Properties predicted by machine learning for real and hypothetical materials (not simulated directly):

AlGaSb (37.5% Al)/InGaAs (81.25% In) heterostructure on AlSb(110) | ML-HSE06 + spin-orbit coupling (remark: this method failed a lab check) | conduction-band edge of In<sub>0.8125</sub>Ga<sub>0.1875</sub>As above that of Al<sub>0.375</sub>Ga<sub>0.625</sub>Sb: -1.31 eV
Al<sub>2</sub>Te<sub>14</sub>MoOs<sub>3</sub>Pd<sub>4</sub> (P-3m1) | ML-r2SCAN | bulk modulus: 81 GPa
Cu<sub>2</sub>Hf<sub>2</sub>Th<sub>2</sub>O (I4/mmm), (110) slab | ML-RPBE | carbon adsorption energy calculated with the RPBE functional: 0.87 eV
a-Al<sub>2</sub>O<sub>3</sub> with a W<sub>3</sub>Ti metal gate | ML-r2SCAN (remark: a learned potential made the glass) | W<sub>sep</sub> (unrelaxed): 2.98 J/m²